Values estimated by a neural network for real and hypothetical materials (not calculations)

When O-site F in alpha-pentalithium aluminate (under the most favorable growth conditions for the defect) is calculated with ML-r2SCAN with HSE06 band edges (remark: further charges may be stable), the formation energy at the VBM for charge state -1 is 8.0 eV.
When Re on Mg's site in MgZnCdS3 [Cc] (in the growth that favours it most) is calculated with ML-r2SCAN+rVV10 with HSE06 band edges (remark: further charges may be stable), the formation energy at the VBM for charge state -1 is 5.2 eV.
We ran ML-r2SCAN with HSE06 band edges on Cd-site Ni in triclinic ordered AgCd0.5Zn1.5GaS4 [No. 1] (under the most favorable growth conditions for the defect) (remark: further charges may be stable) and found that its formation energy at the VBM for charge state -1 is 2.4 eV.
When Bi-site Pb in triclinic Bi6Ti3TeO18 [No. 1] (under the most favorable growth conditions for the defect) is calculated with ML-r2SCAN with HSE06 band edges (remark: further charges may be stable), the formation energy at the VBM for charge state -1 is 2.2 eV.
When interstitial H in tetragonal GdPaBiSb3O13 [No. 141] (under the most favorable growth conditions for the defect) is calculated with ML-r2SCAN with HSE06 band edges (remark: further charges may be stable), the formation energy at the VBM for charge state -1 is 4.8 eV.
When P-site C in monoclinic Ba3SnP3 [No. 14] (under the most favorable growth conditions for the defect) is calculated with ML-r2SCAN+rVV10 with HSE06 band edges (remark: further charges may be stable), the formation energy at the VBM for charge state -1 is 3.9 eV.
When a missing Bi atom in rhombohedral LaMg3Bi3 [No. 148] (under the most favorable growth conditions for the defect) is calculated with ML-r2SCAN+rVV10 with HSE06 band edges (remark: further charges may be stable), the formation energy at the VBM for charge state -1 is 3.2 eV.
We ran ML-r2SCAN with HSE06 band edges on F on P's site in MnP4 [Cc] (in the growth that favours it most) (remark: further charges may be stable) and found that its formation energy at the VBM for charge state -1 is 3.7 eV.
We ran ML-r2SCAN with HSE06 band edges on Sb on Sn's site in ZnSnAsP [I212121] (in the growth that favours it most) (remark: further charges may be stable) and found that its formation energy at the VBM for charge state -1 is 2.7 eV.
We ran ML-r2SCAN with HSE06 band edges on Cu-site Mn in orthorhombic CsLu2CuS4 [No. 63] (under the most favorable growth conditions for the defect) (remark: further charges may be stable) and found that its formation energy at the VBM for charge state -1 is 3.3 eV.
We ran ML-r2SCAN+rVV10 with HSE06 band edges on Sr vacancy in Sr2YBiSe5 [Cmc21] (in the growth that favours it most) (remark: further charges may be stable) and found that its formation energy at the VBM for charge state -1 is 1.9 eV.
When interstitial H in rhombohedral BaSnTe2 [No. 166] (under the most favorable growth conditions for the defect) is calculated with ML-r2SCAN+rVV10 with HSE06 band edges (remark: further charges may be stable), the formation energy at the VBM for charge state -1 is 2.4 eV.